Machine-learning estimates, not calculations

estimated r2SCAN+rVV10 run on trigonal CaMg2Bi2(0001) deposited on cubic Ge(110) finished: W_sep = 1.04 J m-2
estimated r2SCAN+rVV10 run on P4/mmm Sr2Nb5O9(001) on Pm-3m TbZn(110) finished: W_sep = 2.03 J m-2
estimated r2SCAN+rVV10 run on β-Mo2N(001) deposited on cubic CsAu(100) (remark: this method failed a lab check: work of separation) finished: W_sep = 1.48 J m-2
estimated r2SCAN+rVV10 run on cubic MgPd(111) deposited on cubic Yb(100) finished: W_sep = 2.75 J m-2
estimated r2SCAN+rVV10 run on hexagonal SrAg5(0001) deposited on zinc-blende BeTe(110) (remark: this method failed a lab check: work of separation) finished: W_sep = 0.89 J m-2
estimated r2SCAN+rVV10 run on tetragonal Sn(110) deposited on tetragonal Hf3Si2(110) finished: W_sep = 3.07 J m-2
estimated r2SCAN+rVV10 run on R-3m PdCoO2(01-15) on Pm-3m NiAl(110) finished: W_sep = 2.9 J m-2
estimated r2SCAN+rVV10 run on Pm-3m YbHg(100) on R-3m Sb2Te2Se(0001) (remark: this method failed a lab check: work of separation) finished: W_sep = 1.86 J m-2
estimated r2SCAN+rVV10 run on NiSi2(110) with a Pt(001) overlayer (remark: this method has passed no lab check, and failed one on pairs that react) finished: W_sep = 4.43 J m-2
estimated r2SCAN+rVV10 run on P42/nmc ZrO2(100) on P2/c ScNbO4(110) finished: W_sep = 3.17 J m-2
estimated r2SCAN+rVV10 run on tetragonal BaNb7O9(001) deposited on hexagonal perovskite Ba5Ta4O15(0001) (remark: this method failed a lab check: work of separation) finished: W_sep = 0.86 J m-2
estimated r2SCAN+rVV10 run on tetragonal NbAs(001) deposited on trigonal Sc2C(01-11) finished: W_sep = 3.04 J m-2
estimated r2SCAN+rVV10 run on bcc Na(100) deposited on orthorhombic SrZrO3(010) (remark: this method failed a lab check: work of separation) finished: W_sep = 0.95 J m-2
estimated r2SCAN+rVV10 run on Fm-3m HfN(100) on P63/mmc NiAs(10-11) finished: W_sep = 2.51 J m-2
estimated r2SCAN+rVV10 run on orthorhombic VB(010) deposited on cubic PbTe(100) (remark: this method failed a lab check: work of separation) finished: W_sep = 2.5 J m-2
estimated r2SCAN+rVV10 run on MoSi2-type OsAl2(001) deposited on trigonal GaPO4(0001) finished: W_sep = 2.58 J m-2
estimated r2SCAN+rVV10 run on hexagonal Be(0001) deposited on tetragonal MnO2(101) (remark: this method failed a lab check: work of separation) finished: W_sep = 2.91 J m-2
estimated r2SCAN+rVV10 run on R-3c Ni3C(01-12) on Pnma Ca2GeO4(100) (remark: this method failed a lab check: work of separation) finished: W_sep = 1.18 J m-2
estimated r2SCAN+rVV10 run on tetragonal Zr2Ni(110) deposited on fcc Au(111) finished: W_sep = 3.79 J m-2
estimated r2SCAN+rVV10 run on Fm-3m CoSi2(111) on P63/mmc Ta2AlC(0001) finished: W_sep = 4.5 J m-2
estimated r2SCAN+rVV10 run on P63/mmc Pt2B(0001) on I4/mcm Ta2Si(211) finished: W_sep = 4.4 J m-2
estimated r2SCAN+rVV10 run on cubic Ba3SnO(100) deposited on hexagonal Ta5N6(10-10) finished: W_sep = 2.81 J m-2
estimated r2SCAN+rVV10 run on antiperovskite Ti3InN(100) deposited on orthorhombic SrRuO3(010) finished: W_sep = 5.61 J m-2
estimated r2SCAN+rVV10 run on tetragonal Nb5Se4(110) deposited on tetragonal Ca2ZnN2(001) (remark: this method failed a lab check: work of separation) finished: W_sep = 1.21 J m-2
estimated r2SCAN+rVV10 run on AuCu3-type TmIn3(110) deposited on half-Heusler DyNiSb(110) (remark: this method failed a lab check: work of separation) finished: W_sep = 2.15 J m-2
estimated r2SCAN+rVV10 run on P63/mcm Zr5Al3C(10-10) on Fm-3m RbF(100) (remark: this method failed a lab check: work of separation) finished: W_sep = 0.59 J m-2
estimated r2SCAN+rVV10 run on Ti-terminated Ti5Si3(0001) with an AgMg(110) overlayer (remark: this method has passed no lab check, and failed one on pairs that react) finished: W_sep = 2.34 J m-2
estimated r2SCAN+rVV10 run on δ-Ni2Si(101) deposited on hexagonal Li3P(10-10) (remark: this method failed a lab check: work of separation) finished: W_sep = 1.6 J m-2
estimated r2SCAN+rVV10 run on monoclinic ZrO2(110) deposited on rhombohedral MgPdF6(11-20) finished: W_sep = 1.31 J m-2
estimated r2SCAN+rVV10 run on anti-ThCr2Si2-type Gd2BiO2(001) deposited on hexagonal Ti2AlC(0001) finished: W_sep = 3.43 J m-2
estimated r2SCAN+rVV10 run on rhombohedral Ti2O3(01-12) deposited on α-MoGe2(001) finished: W_sep = 1.86 J m-2
estimated r2SCAN+rVV10 run on Fd-3m YPt2(110) on Fm-3m ZrB12(100) finished: W_sep = 3.17 J m-2